ML estimates for known or invented materials (not calculations)

1. Al6Ca4O12Se (I-43m): ML-r2SCAN largest harvesting figure 6.1 GPa
2. Al2O7SiSr2 (P21): ML-r2SCAN largest harvesting figure 1.0 GPa
3. MgGa2Te4 (I-4): ML-r2SCAN+rVV10 and r2SCAN largest harvesting figure 0.1 GPa
4. FeGeMgPS3Sc (R3m): ML-r2SCAN+rVV10 and r2SCAN largest harvesting figure 0.9 GPa